Properties predicted by machine learning.

crystal & symmetry & method & reflectance (633 nm) [%] \\
\hline
Mg$_{14}$ScY & F-43m & ML-DFT-r2SCAN & 75.6 \\
AgP$_3$ & Pmmn & ML-DFT-r2SCAN & 37.6 \\